CaRuAsF in Cmc21 by ML-r2SCAN, quasi-harmonic to first order => r2SCAN-calculated average linear thermal expansivity at T = 300 K 11.7 ppm/°C